1. Sm2MnCO6 in P21/c: ML-r²SCAN+U transverse elastic wave velocity v$_t$ 2.98 km s⁻¹
2. V$_5$GeTeN$_4$ in Fd-3m: ML-r²SCAN+rVV10 transverse elastic wave velocity v$_t$ 3.77 km s⁻¹
3. MgAuZn$_2$ in P6$_3$/mmc: ML-r2SCAN meta-GGA transverse elastic wave velocity v$_t$ 2.11 km s⁻¹
4. CuTl$_2$F$_8$ in C2/m: ML-r2SCAN meta-GGA transverse elastic wave velocity v$_t$ 1.82 km s⁻¹